Predictions of a model fitted to DFT for materials that may not exist (not simulated directly):

ML-r2SCAN+U predicts that one indium and one barium atom with their lattice sites swapped in InBaVO5 (space group P-1, triclinic) (charge: 0) has a defect formation energy E_form of a closely spaced antisite pair of 2.31 eV.
ML-r2SCAN meta-GGA gives one gallium and one indium atom with their lattice sites swapped in InGa7P8 (space group F-43m, cubic) (charge: 0) a defect formation energy E_form of a closely spaced antisite pair of -0.21 eV.
ML-r2SCAN meta-GGA gives Ni and In on each other's sites in NiInGe2 (space group P21/m) (charge: 0) a defect formation energy E_form of a closely spaced antisite pair of 1.90 eV.
ML-r2SCAN meta-GGA predicts that Ru and Mn on each other's sites in MnRu3 (space group P42/mnm) (charge: 0) has a defect formation energy E_form of a closely spaced antisite pair of 0.03 eV.
ML-r2SCAN meta-GGA predicts that one rhodium and one aluminum atom with their lattice sites swapped in RhAlSe (space group P213, cubic) (charge: 0) has a defect formation energy E_form of a closely spaced antisite pair of 3.27 eV.
ML-r2SCAN meta-GGA predicts that one sodium and one uranium atom with their lattice sites swapped in Na6UO6 (space group R-3m, rhombohedral) (charge: 0) has a defect formation energy E_form of a closely spaced antisite pair of 4.60 eV.
ML-r2SCAN+U gives As and Sc on each other's sites in Sr3ScAsO6 (space group R-3c) (charge: 0) a defect formation energy E_form of a closely spaced antisite pair of 1.34 eV.
ML-r2SCAN+rVV10 predicts that one sulfur and one magnesium atom with their lattice sites swapped in CaMgS2 (space group I41/amd, tetragonal) (charge: 0) has a defect formation energy E_form of a closely spaced antisite pair of 6.74 eV.